# ML estimates for known or invented materials (not calculations)

The (132) surface of MnFe5Al6 [Cmmm] was studied in ML-RPBE, where its H adsorption energy (RPBE) equals -0.43 eV.
A (1 0 3)-oriented surface of tetragonal Lu4As3S [I4/mmm, no. 139] was studied in ML-r²SCAN, where its adsorption energy E_ads of H at the r2SCAN level equals 0.39 eV.
Within ML-RPBE, a (10-14)-oriented surface of rhombohedral Ni15O16 [R-3m, no. 166] is found to have a H adsorption energy (RPBE) of -0.84 eV.
A (0 0 1)-oriented surface of monoclinic Cr2NiIr2 [C2/m, no. 12] was studied in ML-RPBE, where its H adsorption energy (RPBE) equals -0.44 eV.
Within an ML model of the study of adsorption in HSE06+D4 (starting from r2SCAN's structures), a (11-21)-oriented surface of hexagonal SmAuMo [P-62m, no. 189] is found to have an E_ads(H) from HSE06+D4 of -1.08 eV.
Within ML-r²SCAN, the (001) surface of YLaNi2 [Amm2] is found to have an adsorption energy E_ads of O at the r2SCAN level of -2.39 eV.
Within ML-RPBE, the (100) surface of Zr4Co4Ge7 [I4/mmm] is found to have an O adsorption energy (RPBE) of -1.91 eV.
Within an ML model of the study of adsorption in HSE06 (starting from r2SCAN's structures), a (3 3 1)-oriented surface of cubic bismuth iridate [Fd-3m, no. 227] is found to have an adsorption energy E_ads of C at the HSE06 level of 2.65 eV.
Within an ML model of the study of adsorption in HSE06+D4 (starting from r2SCAN's structures), a (10-14)-oriented surface of trigonal MgHf4VC4N2 [P-3m1, no. 164] is found to have an E_ads(Cl) from HSE06+D4 of -1.60 eV.
Within an ML model of the study of adsorption in HSE06+D4 (starting from r2SCAN+rVV10's structures), a (1 0 0)-oriented surface of orthorhombic BaZnIn2Ge [Imm2, no. 44] is found to have an E_ads(H) from HSE06+D4 of -0.24 eV.
A (0 0 1)-oriented surface of orthorhombic ScZn9Pt2Au3 [Fmm2, no. 42] was studied in an ML model of the study of adsorption in HSE06 (starting from r2SCAN's structures), where its adsorption energy E_ads of F at the HSE06 level equals -0.94 eV.
A (11-20)-oriented surface of hexagonal AcZnGe [P63/mmc, no. 194] was studied in ML-RPBE, where its CO adsorption energy (RPBE) equals -0.84 eV.